Machine-learning estimates, not calculations

Within ML-estimated r2SCAN+rVV10, CoAl (110) on δ-MoN-structured MoN (10−10) (remark: this method has passed no lab check, and failed one on pairs that react) is found to have a reversible work per unit area to separate the interface into two free surfaces of 3.01 J/m2.
Im-3m V(111) on Fm-3m DyH2(111) was studied in ML-estimated r2SCAN+rVV10, where its work per unit area to separate the interface into two free surfaces equals 2.52 J/m2.
Al (111) on Ti-ended 211 MAX-structured Ti2SnC (0001) was studied in ML-estimated r2SCAN+rVV10 (remark: this method has passed no lab check, and failed one on pairs that react), where its reversible work per unit area to separate the interface into two free surfaces equals 3.69 J/m2.
Within ML-estimated r2SCAN+rVV10, Pm-3m Ni3Si(100) on I41/a SrMoO4(001) (remark: this method failed a lab check: work of separation) is found to have a work per unit area to separate the interface into two free surfaces of 1.22 J/m2.
Ni3S2 (01-12) [R32] on a ZrTe3 (001) [P2_1/m] substrate was studied in ML-estimated r2SCAN+rVV10, where its work per unit area to separate the interface into two free surfaces equals 1.2 J/m2.
AuZn (100) [Pm-3m] on a TaMoN (001) [P4/nmm] substrate was studied in ML-estimated r2SCAN+rVV10, where its work per unit area to separate the interface into two free surfaces equals 2.14 J/m2.
Ti5Al2C3 (0001) [R-3m] on a WB (001) [I4_1/amd] substrate was studied in ML-estimated r2SCAN+rVV10, where its work per unit area to separate the interface into two free surfaces equals 5.3 J/m2.
Within ML-estimated r2SCAN+rVV10, CsCl (110) [Pm-3m] on a LaOF (100) [P4/nmm] substrate is found to have a work per unit area to separate the interface into two free surfaces of 0.88 J/m2.
Within ML-estimated r2SCAN+rVV10, Ru (0001) [P6_3/mmc] on an YbHg (110) [Pm-3m] substrate is found to have a work per unit area to separate the interface into two free surfaces of 3.06 J/m2.
MgAu (110) [Pm-3m] on a TiAlN2 (110) [P4/mmm] [rock salt (100)] substrate was studied in ML-estimated r2SCAN+rVV10, where its work per unit area to separate the interface into two free surfaces equals 1.15 J/m2.
LiAlSi (110) [F-43m] on a MgGeP2 (001) [I-42d] substrate was studied in ML-estimated r2SCAN+rVV10, where its work per unit area to separate the interface into two free surfaces equals 1.36 J/m2.
Within ML-estimated r2SCAN+rVV10, MgSe (100) [Fm-3m] on a CaO (100) [Fm-3m] substrate is found to have a work per unit area to separate the interface into two free surfaces of 0.56 J/m2.